Machine-learned estimates follow: all values approximate what the named method would give, and none is a calculation or measurement. Some random noise has been added.

Evaluating the segregation energy (negative when the best interface site is more stable than a site inside the semiconductor) for an extra Co atom between lattice sites placed at the Hf3Ge2 (U3Si2 type)-on-Si(001) interface (remark: an idealized interface) with surrogate r2SCAN gives about -2.5 eV.
Checked the surrogate r2SCAN+rVV10 relaxed work of separation (cost per unit area of detaching the film, with the impurity on the more favourable face) for Al3Sc(111) deposited over 6.7e14 atoms/cm² of Zr on IrO2(110) (rutile structure) (remark: this method has passed no lab check, and failed one on pairs that react) and got 1.77 J/m2.
Evaluating the overall binding energy for the SbBe2V cluster in silicon (remark: all defects neutral) with surrogate HSE06 gives 5.3 eV.
For the relaxed separation work (lower of the values for leaving the impurity on the film or on the substrate) for Hf-ended orthorhombic perovskite-type SrHfO3(101) coated with Pd(111), with an amount of C equivalent to 0.14 ML at the boundary (remark: not checked against measurements), the surrogate r2SCAN value is 0.96 J/m2.
Evaluating the best-site segregation energy (interface minus semiconductor interior) for Al on the Si sublattice located at the Si(111)/Pd5In3 (relaxed from COD 1539292) boundary (remark: an idealized interface) with surrogate r2SCAN gives about -1.6 eV.
With exchange and correlation described by surrogate r2SCAN+rVV10, the relaxed film-substrate work of separation for a film of CuZn(110) on Sr2TiO4(001) (K2NiF4 structure) with a sheet density of 4.4e14 H atoms per cm² at the interface (remark: this method failed a lab check: a work of adhesion's change between two substrates) is 0.77 J/m².
The interstitial detachment energy (cost of moving the added interstitial far from the cluster, all species neutral) obtained with surrogate HSE06 for the complex formed when a single Ti interstitial joins a single Ga2V defect in Ge is 2.7 eV.
[surrogate r2SCAN] The interfacial segregation energy (energy at the preferred interface site, taking the semiconductor interior as zero) for Al substituting for Si at an interface site in the NbIr/Si(001) stack (remark: an idealized interface) is -1.6 eV.
What does surrogate r2SCAN give for the relaxed interfacial work of separation of the In(101)/HfO2(100) (polar orthorhombic hafnia structure) interface after the addition of N impurities at 6.6e14 cm⁻² (remark: not checked against measurements)? about 0.95 J/m².
Using surrogate r2SCAN, we find that the impurity-modified work of separation for Sn(100) in contact with tugarinovite-type MoO2(100) across an interface containing 7.3 atoms/nm² of Si (remark: not checked against measurements) is about 0.80 J/m2.
The short answer is that the surrogate r2SCAN segregation energy for Na at an interstitial site at the Si(001) face beneath a layer of amorphous Ga2O3 (remark: an idealized interface; a learned potential made the glass) is about -4.3 eV.
The surrogate HSE06 result for the pair binding energy (neutral charge states, negative if unbound) of the nearest-neighbour configuration of As occupying one O site and the Mo interstitial in wurtzite BeO is 6.5 eV.
Note that the surrogate r2SCAN bulk-to-interface segregation energy for interstitial N in the interfacial region of Al/Si(110) (remark: an idealized interface) is -1.9 eV.
If surrogate HSE06 is used for Ta occupying one La site directly beside a single O vacancy in rhombohedral LaAlO3, the resulting neutral binding energy (referenced to the two isolated neutral defects, positive if pairing is favoured) is 1.01 eV.
The surrogate HSE06 neutral-pair binding energy for interstitial Zr next to a single Cu interstitial in SiGe, ordered as zinc blende (the real alloy is random) is 0.5 eV.
For a system consisting of the Mn_i defect immediately neighbouring substitutional Bi on the Si site in silicon, the surrogate HSE06 defect binding energy (pair and separate parts all uncharged, positive means bound) is 0.4 eV.
